Formula & Space group & Theory & DOS at E$_F$ [per eV per atom] \\
\hline
Au$_5$Bi$_4$Se$_4$S$_5$ & I4/mmm, #139 & ML-r2SCAN+rVV10 & 0.254 \\
Ti$_3$ZnGa$_2$ & P4/mmm, #123 & ML-DFT (r2SCAN) & 0.487 \\